Rough figures, taken from calculations and perturbed at random

According to approximate HSE06, the C-on-O substitution in the first coordination shell of one W atom in place of a host In atom in bixbyite In2O3 (remark: C_O–W_In(+5) has rearranged away from the named sites; the host may rearrange around C_O–W_In(+5); C_O–W_In(+5) may not be converged; a level of C_O–W_In may be missing) has a complex binding energy, C_O(+2) + W_In(+3) → C_O–W_In(+5) of -1.59 eV.

According to approximate HSE06, the nearest-neighbour pair of substitutional Mo on the W site and a single O atom replacing Se in 2H-WSe2 has a binding energy (positive if they attract) (Mo_W(0) + O_Se(0) → Mo_W–O_Se(0)) of -0.22 eV.

According to approximate HSE06, an empty Ga lattice site with the P-on-N substitution as its nearest neighbour in wurtzite GaN (remark: P_N–v_Ga can rearrange into a lower defect) has a charge-conserving binding energy for P_N(0) + v_Ga(-3) → P_N–v_Ga(-3) of 1.61 eV.

According to approximate HSE06, the 1NN complex of the N-on-O substitution with Lu at a site normally held by Hf in monoclinic HfO2 (P21/c) has a complex binding energy, Lu_Hf(-1) + N_O(-1) → Lu_Hf–N_O(-2) of -0.67 eV.

At the approximate HSE06 level, the 1NN complex of Ga substituting for Al with the Mg-on-Al substitution in wurtzite AlN (P63mc) shows a binding energy in the neutral charge state of -0.13 eV.

According to approximate HSE06, Si on Y's site next to a vacancy of O in cubic Y2O3 (Ia-3) has a binding energy of the complex formed via Si_Y(-1) + v_O(0) → Si_Y–v_O(-1) of 0.69 eV.

At the approximate HSE06 level, one H atom in an interstitial position as a nearest neighbour of the Li-on-Be substitution in wurtzite BeO (P63mc) shows a binding energy, neutral complex from neutral partners of 6.88 eV.

At the approximate HSE06 level, the nearest-neighbour configuration of the Si monovacancy and substitutional Ti on the Si site in 4H-SiC (remark: Ti_Si–v_Si(-1) can rearrange into a lower defect; Ti_Si–v_Si can rearrange into a lower defect; v_Si can rearrange into a lower defect) shows a binding energy (positive if they attract) (Ti_Si(0) + v_Si(-1) → Ti_Si–v_Si(-1)) of 0.08 eV.

At the approximate HSE06 level, a nearest-neighbor pair of La substituting for Zr and Al in place of one Zr atom in monoclinic ZrO2 shows a Fermi-level-dependent binding energy at the conduction band's bottom of 0.43 eV.

At the approximate HSE06 level, substitutional Zn on the Si site immediately neighbouring Al substituting for Si in Si-I shows an energy gain upon Al_Si(-1) + Zn_Si(+1) → Al_Si–Zn_Si(0) of 1.11 eV.

According to approximate HSE06, the Ca_Ga-Ti_Ga complex in β-Ga2O3 (C2/m) has a reaction energy gain for Ca_Ga(0) + Ti_Ga(+1) → Ca_Ga–Ti_Ga(+1) of 0.23 eV.

At the approximate HSE06 level, a complex of C replacing a Si atom and a missing Si atom in α-quartz SiO2 (remark: C_Si–v_Si(-3) may not be converged; C_Si–v_Si can rearrange into a lower defect; v_Si(-3) may not be converged) shows a complex binding energy, C_Si(0) + v_Si(-3) → C_Si–v_Si(-3) of 0.36 eV.

At the approximate HSE06 level, the Sb-on-Si substitution and interstitial H on neighbouring sites in zinc-blende SiGe (F-43m) (an ordered alloy) (remark: Sb_Si–H_i(0) can rearrange into a lower defect; Sb_Si–H_i can rearrange into a lower defect) shows a defect-pair binding energy for Sb_Si(+1) + H_i(-1) → Sb_Si–H_i(0) of -0.04 eV.

According to approximate HSE06, a single H interstitial paired with a single Ca atom replacing Al at nearest-neighbour distance in α-Al2O3 has a binding energy for Ca_Al(-1) + H_i(-1) → Ca_Al–H_i(-2) of -0.21 eV.

At the approximate HSE06 level, the nearest-neighbour configuration of Be on the In sublattice and a single P vacancy in cubic InP (F-43m) shows a complex binding energy with E_F at mid-gap of 0.29 eV.

At the approximate HSE06 level, B substituting for Si and B on the Si sublattice on neighbouring sites in Si2N2O (Cmc21) (remark: the host may rearrange around B_Si–B_Si(+1)) shows a binding energy of the pair in charge state +1 of 1.96 eV.

According to approximate HSE06, N at a site normally held by O adjacent to P substituting for Si in zircon (ZrSiO4) has a fixed-charge binding energy (q = 0) of 1.15 eV.

According to approximate HSE06, the In_Zn-V_O pair in wurtzite ZnO has an energy gain upon In_Zn(+1) + v_O(0) → In_Zn–v_O(+1) of 0.4 eV.

According to approximate HSE06, substitutional Mg on the Hf site and the F_O substitutional defect on neighbouring sites in HfZrO4 (Pc) (an ordered alloy) has a binding energy associated with F_O(+1) + Mg_Hf(-2) → F_O–Mg_Hf(-1) of 0.52 eV.

According to approximate HSE06, a single C atom replacing B with Mg substituting for B as its nearest neighbour in h-BN (P63/mmc) (remark: C_B–Mg_B(-2) has rearranged away from the named sites) has a defect-pair binding energy for C_B(-1) + Mg_B(-1) → C_B–Mg_B(-2) of 1.46 eV.

According to approximate HSE06, Cl on O's site next to Cl on O's site in cuprite (Cu2O) has a complex binding energy, Cl_O(+1) + Cl_O(+1) → Cl_O–Cl_O(+2) of -0.09 eV.

At the approximate HSE06 level, niobium on the tin site next to antimony replacing a tin atom in rutile SnO2 shows a fixed-charge binding energy for Nb_Sn(+1) + Sb_Sn(+1) + e⁻ → Nb_Sn–Sb_Sn(+1) of 0.07 eV.

At the approximate HSE06 level, N occupying one O site and substitutional Si on the Sc site side by side in bixbyite Sc2O3 shows a binding energy (positive if they attract) (N_O(+1) + Si_Sc(+1) → N_O–Si_Sc(+2)) of 1.11 eV.

At the approximate HSE06 level, C on Ge's site next to P on Ge's site in alpha-Ge shows a binding energy with the Fermi level at mid-gap of -0.05 eV.